formula & symmetry & method & unscreened free-carrier plasma energy ħω_p [eV] \\
\hline
CuRh$_4$ScSn$_2$ & P4/mmm & ML-r²SCAN & 3.5 \\
GaMn$_5$Rh$_6$ & Immm & ML-r²SCAN & 3.4 \\
ordered CuTe$_{1.5}$S$_{0.5}$ & C2/m & ML-r2SCAN+rVV10 & 3.6 \\
Ga$_2$Ni$_5$Si & I4/mmm & ML-r²SCAN & 4.1 \\
CaCo$_4$Ge$_2$La & P-6m2 & ML-r²SCAN & 3.8 \\
AsCHfV & P6$_3$mc & ML-r²SCAN & 2.4 \\
Al$_2$CuLaSi & I4mm & ML-r²SCAN & 3.3 \\
YSc4S4 & C2/m & ML-r²SCAN & 3.0 \\
Ba$_3$PdSi$_3$ & C2/m & ML-r²SCAN & 2.2 \\
AuGa$_6$Sn$_2$ & P-3m1 & ML-r²SCAN & 6.4 \\
MoNbO$_2$ & Cmc2$_1$ & ML-r²SCAN & 3.9 \\
Ca12Sc4Al2In7Ru3 & Imm2 & ML-r²SCAN & 1.8 \\
Au$_3$Ba$_2$Ge$_4$Pd & P31m & ML-r²SCAN & 4.5 \\
Ag$_3$Au$_4$Ca$_2$Ge & P-4m2 & ML-r²SCAN & 4.5 \\
ScGeN & Pnma & ML-r²SCAN & 3.1 \\
Al$_7$Mo$_2$PtU$_2$ & Pm & ML-r²SCAN & 1.9 \\